A fitted model's guesses:

ML-r2SCAN run on Ti3Fe9Co4 (Pm) finished: modulus of elasticity in tension = 210 GPa
ML-r2SCAN run on InCrO3 (P21/c) finished: ΔE to next VB (same spin) = 0.009 eV
ML-r2SCAN shifted to the HSE06 gap run on LaBe3As3 (P63/m) finished: n_o(589 nm) = 3.99
ML-r2SCAN run on GeC(0001) surface (P3m1) finished: estimated E_gap at the surface = 0.00 eV